Machine-learning estimates, not calculations

With surrogate r2SCAN+rVV10, we obtain for the cubic Laves phase LuIr2(111)/trigonal Ta2C(0001) interface a work of separation W_sep of 5.9 J/m^2. With surrogate r2SCAN+rVV10, we obtain for Pbam Ti9Se2(010) on Pnma TiSi(210) a work of separation W_sep of 2.3 J/m^2. Calculations on the tetragonal Mo2B(001)/tetragonal ZnSnP2(100) interface with surrogate r2SCAN+rVV10 (remark: this method failed a lab check: work of separation) yield a work of separation W_sep of 3.3 J/m^2. With surrogate r2SCAN+rVV10, we obtain for Cmcm TiSi2(010) on I41/amd Sn(101) a work of separation W_sep of 2 J/m^2. Calculations on Cmce CoGe2(110) on Immm Li2PdO2(001) with surrogate r2SCAN+rVV10 (remark: this method failed a lab check: work of separation) yield a work of separation W_sep of 0.9 J/m^2. Calculations on K(110) on Sc-ended ScB2(11−21) (aluminium diboride structure) with surrogate r2SCAN+rVV10 (remark: this method has passed no lab check, and failed one on pairs that react) yield a work of separation W_sep of 0.6 J/m^2. Calculations on the tetragonal CuInS2(101)/tetragonal TeO2(110) interface with surrogate r2SCAN+rVV10 yield a work of separation W_sep of 0.7 J/m^2. With surrogate r2SCAN+rVV10, we obtain for Fd-3m YPt2(110) on Im-3m Ra(110) a work of separation W_sep of 2.2 J/m^2.